# Output of a DFT surrogate for possibly hypothetical materials (not simulated directly)

monoclinic IrTaO5 (space group No. 10), (001) facet / ML-r2SCAN+rVV10 / surface energy γ: 1.0 J m⁻²
monoclinic MnPd3Te8 (space group No. 12), (131) facet / ML-r2SCAN+rVV10 / surface energy γ: 0.5 J m⁻²
tetragonal La4YLu3Pt4 (space group No. 129), (001) facet / ML-r2SCAN / surface energy γ: 0.7 J m⁻²
orthorhombic Tb4SiBr6 (space group No. 55), (201) facet / ML-r2SCAN+rVV10 / surface energy γ: 0.3 J m⁻²
rhombohedral La4Si3O12 (space group No. 148), (01-12) facet / ML-r2SCAN / surface energy γ: 1.0 J m⁻²
Cu3Bi (space group Pm-3m), (111) surface / ML-RPBE / surface energy γ: 0.3 J m⁻²
rhombohedral Mg6BBr3F12 (space group No. 166), (10-14) facet / ML-r2SCAN / surface energy γ: 0.5 J m⁻²
orthorhombic Y3ZnGa3 (space group No. 63), (131) facet / ML-r2SCAN / surface energy γ: 1.2 J m⁻²